Surrogate-model predictions for possibly hypothetical materials.

ML-r2SCAN+rVV10 with HSE06 band edges gives an Au(111) contact to LaYO3(100) (remark: this method failed a lab check) a φBn of 3.77 eV.
ML-r2SCAN+rVV10 with HSE06 band edges gives an Ir(111) contact to K2PtCl4(111) (remark: this method failed a lab check) a φBn of 1.14 eV.